{"formula": "LiVO3", "sg": "P-31c", "case": "(0001) surface", "xc": "ML-r2SCAN", "ionization potential [eV]": 7.60}
{"formula": "Zn2VN3", "sg": "Cmc21", "case": "(221) surface", "xc": "ML-r2SCAN+rVV10", "ionization potential [eV]": 5.47}
{"formula": "NiCoO2", "sg": "R-3m", "case": "(10-17) surface", "xc": "ML-r2SCAN", "ionization potential [eV]": 4.12}
{"formula": "Rb2PdS", "sg": "Cmcm", "case": "(101) surface", "xc": "ML-r2SCAN", "ionization potential [eV]": 2.09}
{"formula": "gallium antimonide (GaSb)", "sg": "No. 216", "case": "(110) slab", "xc": "ML-r2SCAN", "ionization potential [eV]": 4.68}
{"formula": "Fr3Cs3Bi2Sb2As2", "sg": "C2/c", "case": "(310) surface", "xc": "ML-r2SCAN", "ionization potential [eV]": 2.47}
{"formula": "KCu₃Hf₂O₆(11-20) surface", "sg": "No. 193", "xc": "ML-r2SCAN", "ionization potential [eV]": 4.59}
{"formula": "GeSi2As", "sg": "P-3m1", "case": "(01-13) surface", "xc": "ML-r2SCAN+rVV10", "ionization potential [eV]": 5.04}
{"formula": "Cu₂MgPSe₄(001) surface", "sg": "No. 121", "xc": "ML-r2SCAN", "ionization potential [eV]": 5.06}
{"formula": "TiTeO3", "sg": "C2/c", "case": "(33-1) surface", "xc": "ML-r2SCAN+U", "ionization potential [eV]": 5.50}
{"formula": "ScGaAs₂(010) surface", "sg": "No. 33", "xc": "ML-r2SCAN", "ionization potential [eV]": 5.18}
{"formula": "LiScTl2SnBrF7", "sg": "Fm-3m", "case": "(111) surface", "xc": "ML-r2SCAN", "ionization potential [eV]": 5.74}